Estimated by a model fitted to DFT

According to estimated HSE06, the Lu_Zr substitutional defect and Ba at a site normally held by Zr side by side in monoclinic ZrO2 (remark: shallow levels aren't counted) has a -1/-3 ionization level above the VBM of 1.89 eV. According to ML-estimated HSE06, one F atom in an interstitial position as a nearest neighbour of a single Y atom replacing Zr in Hf0.5Zr0.5O2 in hafnia's polar orthorhombic form, with Hf and Zr in alternate (001) planes (remark: shallow levels aren't counted) has a thermodynamic charge transition level (0/-1) from the valence band of 1.27 eV. According to estimated HSE06, substitutional selenium on the oxygen sublattice beside phosphorus in place of one hafnium atom in monoclinic HfO2 (remark: shallow levels aren't counted) has a transition level for +5/+3 relative to the VBM of 1.18 eV. According to estimated HSE06, a nearest-neighbor pair of an iron atom at an interstitial site and sulfur replacing an oxygen atom in bixbyite In2O3 (remark: shallow levels aren't counted) has a location of ε(+4/+2) above the valence band edge of 1.01 eV. According to estimated HSE06, a complex of substitutional carbon on the oxygen sublattice and carbon on the strontium site in tetragonal SrTiO3 (remark: shallow levels aren't counted) has a position of the +6/+4 level above the VBM of 2.08 eV. According to estimated HSE06, the Li_Ga-F_i complex in β-Ga2O3 (C2/m) (remark: shallow levels aren't counted) has a thermodynamic -1/-2 level above the valence band of 2.19 eV. At the ML-HSE06 level, the F interstitial as a nearest neighbour of substitutional Li on the Si site in alpha-quartz SiO2 (remark: shallow levels aren't counted) shows a location of ε(+1/0) above the valence band edge of 1.1 eV. According to ML-predicted HSE06, interstitial Ga with substitutional La on the Ga site as its nearest neighbour in wurtzite GaN (remark: shallow levels aren't counted) has a transition level above valence band (+1/-1) of 3.17 eV. According to ML-HSE06, a complex of gallium replacing a carbon atom and germanium in place of one silicon atom in 4H-SiC (remark: shallow levels aren't counted) has a ε(+2/+1) − E_V of 0.17 eV. At the estimated HSE06 level, Ca on Al's site next to interstitial O in wurtzite AlN (remark: shallow levels aren't counted) shows an energy of the +1/0 transition above the valence band top of 0.65 eV. At the ML-HSE06 level, the nearest-neighbour pair of the Sn_Ti substitutional defect and a vacancy left by a missing Ti atom in anatase TiO2 (I41/amd) (remark: shallow levels aren't counted) shows a transition level above valence band (+1/0) of 0.86 eV. At the surrogate HSE06 level, a nearest-neighbor pair of a H_i interstitial and arsenic substituting for gallium in 3C-GaP (remark: shallow levels aren't counted) shows a ε(0/-1) referenced to the valence band edge of 1.72 eV. According to ML-HSE06, a nearest-neighbor pair of a fluorine atom occupying a nitrogen site and boron on the nitrogen site in bulk hexagonal BN (remark: shallow levels aren't counted) has a position of the 0/-1 level above the VBM of 4.38 eV. At the ML-HSE06 level, the O interstitial adjacent to Se occupying one O site in sapphire (Al2O3) (remark: shallow levels aren't counted) shows a transition level above valence band (+4/+3) of 0.27 eV. According to ML-estimated HSE06, the Si interstitial with the N_Si substitutional defect as its nearest neighbour in Si-I (remark: shallow levels aren't counted) has a transition level above valence band (+1/-1) of 0.66 eV. At the estimated HSE06 level, the Pd_Ge-S_Ge pair in zinc-blende SiGe (F-43m) (an ordered alloy) (remark: shallow levels aren't counted) shows a transition level above valence band (0/-1) of 1.02 eV.